Machine-learning estimates, not calculations

{"formula": "tetragonal Zr₃Ge (100)/cubic YZn (100) junction", "xc": "ML-estimated r²SCAN+rVV10", "interface separation energy [J m-2]": 2.91}
{"formula": "orthorhombic SrSn (001)/orthorhombic RbO (001) junction", "xc": "ML-estimated r²SCAN+rVV10", "remark": "this method failed a lab check: work of separation", "interface separation energy [J m-2]": 0.27}
{"formula": "bcc Na (100)/tetragonal Mo₃B₂ (201) junction", "xc": "ML-estimated r²SCAN+rVV10", "interface separation energy [J m-2]": 1.41}
{"formula": "orthorhombic RuB₂ (001)/trigonal PtSe₂ (0001) junction", "xc": "ML-estimated r²SCAN+rVV10", "interface separation energy [J m-2]": 1.4}
{"formula": "P4/mbm V3B2(110) on P63/m LaBr3(10-10)", "xc": "ML-estimated r²SCAN+rVV10", "remark": "this method failed a lab check: work of separation", "interface separation energy [J m-2]": 1.19}
{"formula": "Sc (0001)–CaF₂ (111) interface", "xc": "ML-estimated r²SCAN+rVV10", "remark": "this method failed a lab check: a work of adhesion's change between two substrates", "work of interfacial separation per unit area [J m-2]": 0.75}
{"formula": "NiAl (110)–corundum-type Ga₂O₃ (0001) interface", "xc": "ML-estimated r²SCAN+rVV10", "remark": "this method failed a lab check: a work of adhesion's change between two substrates", "work of interfacial separation per unit area [J m-2]": 1.44}
{"formula": "hexagonal WN (0001)/orthorhombic SrCO₃ (001) junction", "xc": "ML-estimated r²SCAN+rVV10", "remark": "this method failed a lab check: work of separation", "interface separation energy [J m-2]": 0.8}